W₂CoYO₈ (No. 2) was studied in ML-HSE06, where its estimated E_gap equals 1.41 eV.